{"formula": "hexagonal YAuGe", "sg": "P6_3mc", "xc": "ML-r²SCAN", "electron-phonon resistivity at 300 K [μΩ·cm]": 66}
{"formula": "glassy (HfO2)0.66(ZrO2)0.23(SiO2)0.11", "xc": "ML-r2SCAN+rVV10", "remark": "a learned potential made the glass", "mass density [g/cm3]": 7.80}
{"formula": "Sc5HfGa3", "sg": "P63/mcm", "xc": "ML-r²SCAN", "ωp [eV]": 2.24}
{"formula": "phosphorene monolayer on a Bi(0001) electrode", "xc": "ML-r2SCAN+rVV10 with HSE06 band edges", "remark": "this method failed a lab check", "Schottky barrier to the conduction band [eV]": 0.48}